Nb4N3 [C2/m] / ML-DFT-LDA / estimated band gap: 0.0 eV
NiAl(110)/HfGeO4(112) (scheelite type) interface / ML-r²SCAN+rVV10 (remark: this method failed a lab check) / work of separation: 1.8 J/m²
Ca0.5Sr0.5SnO3/CaSnO3 heterojunction (substrate: KTa0.5Nb0.5O3(001)) / an ML model of a dielectric-dependent hybrid + SOC (remark: this method failed a lab check) / hole barrier from the first layer into the second: 0.0 eV
SnMn4Te2 [I4/mmm], copper atom occupying a manganese lattice site (Cu_Mn) / ML-r²SCAN+rVV10 with HSE06 band edges (remark: further charges may be stable) / transition level above valence band (+1/0): 0.2 eV
LuV on amorphous Al2O3 / ML-r2SCAN meta-GGA (remark: a learned potential made the glass) / unrelaxed work of separation: 3.6 J/m²
AlAs0.875P0.125/ZnSe0.9375Te0.0625 on GaAs(001) / ML-HSE06 + SOC (remark: this method failed a lab check) / hole barrier from the first layer into the second: 0.3 eV
Mn3ZrB2N2(111) surface [Amm2] / ML-RPBE / adsorption energy of NH by RPBE: -0.6 eV
amorphous ZrAgGa (atomic ratio Zr:Ag:Ga = 38:37:25) / ML-r²SCAN+rVV10 (remark: a learned potential made the glass) / density: 7.9 g/cm³
FeMg2SbN4 [C2/m], temperature: 300 / ML-r2SCAN meta-GGA / mean lattice thermal conductivity with one isotope of each element at 300 K by the Boltzmann equation in r2SCAN: 18 W/(m K)
Rh2MgBa3O9 [P-3m1] / ML-r2SCAN meta-GGA / formation energy: -2.1 eV/atom
amorphous La57Nb43 oxide / ML-r²SCAN+rVV10 (remark: a learned potential made the glass) / density: 5.6 g/cm³
PtCo2Gd2BaO8(010) surface [Pna2_1], from the bulk band edges / ML-HSE06 hybrid DFT / ionization potential: 5.1 eV
AlCdAgTe3 [C222_1] / ML-r²SCAN+rVV10 / bulk modulus: 46 GPa
N28H10F10 [P-1] / ML-r²SCAN+rVV10 / hole mass: 12 m_e
ZrAlScCaO6 [C2] / ML-HSE06 hybrid DFT / electronic permittivity: 3.4
C15H10N2O [P-1] / ML-r²SCAN+rVV10 / mean lattice thermal conductivity with one isotope of each element at 300 K by the Boltzmann equation in r2SCAN: 2.0 W/(m K)